# Approximate values from a learned model for known or invented materials (not calculations)

Q: What does ML-HSE06 give for Al12 As5 Fe1 In4 Sb12 (P-1)?
A: The estimated band gap is 0.80 eV.

Task: estimate the ML-HSE06 result for a chromium dopant on a zinc site in As2 Ge1 Zn1 (I-42d) (remark: further charges may be stable).
Answer: transition level above valence band (+1/0) 0.13 eV

Task: estimate the ML-HSE06 result for a niobium dopant on a titanium site in yttrium titanium oxide Y2TiO5 (Pnma) (remark: further charges may be stable).
Answer: transition level above valence band (+1/0) 4.19 eV

Task: estimate the ML-r²SCAN result for amorphous SiO2/HfO2 with an oxide layer of 75% Ag and 25% Al (remark: a learned potential made the glass; this method failed a lab check; the HfO2 is largely crystalline).
Answer: threshold shift -0.799 V

Q: What does ML-r²SCAN give for a neutral Sb vacancy in Cd2Ga3SbSe4S (R3m) (Sb-rich)?
A: The formation energy is 2.64 eV.

Q: What does ML-r²SCAN give for Zr9Ta6V2As5Au6 (I4/m)?
A: The bulk modulus is 162 GPa.

Task: estimate the ML-r²SCAN, quasi-harmonic to first order result for the zirconium bismuth iridium oxide Zr2Bi3Ir3O13 (P63/mmc).
Answer: mean linear thermal expansion at 300 K by r2SCAN 5.9 10⁻⁶/K

Q: What does ML-r²SCAN give for the Pt-Zn compound Pt3Zn (Pm-3m)?
A: The resistivity at 300 K is 16.9 μΩ cm.

Q: What does ML-r²SCAN give for the Ti-Ni-Zn compound Ti4NiZn (P4/mmm)?
A: The bulk modulus is 134 GPa.

Q: What does ML-r²SCAN give for the Nb-Al-Ni-Au compound NbAl3Ni2Au2 (R-3m)?
A: The formation energy is -0.41 eV/atom.

Q: What does ML-r²SCAN give for the Ti-Bi compound Ti5Bi2 (C2/m)?
A: The shear modulus is 45.5 GPa.

Task: estimate the ML-r²SCAN+rVV10 result for S1 Se2 Sr3 (P-3m1) (at 300 K).
Answer: isotopically pure lattice thermal conductivity 8.9 W/(m K)

Q: What does ML-r²SCAN with hybrid band edges give for the a-Zr0.9Ti0.1O2/4H-SiC insulator-semiconductor interface (remark: a learned potential made the glass; this method failed a lab check)?
A: The electron barrier is 0.15 eV.

Q: What does ML-r²SCAN give for a (010) slab of aluminum rhodium oxide Al6Rh4O15 (Cmc21)?
A: The ionization potential is 6.05 eV.

Q: What does ML-r²SCAN give for the barium silicide BaSi2 (Pnma) (remark: without LO-TO splitting)?
A: The highest zone-center phonon is 495 cm-1.

Q: What does ML-r²SCAN give for Sc3Ni3SiP2 (R32)?
A: The bulk modulus is 146 GPa.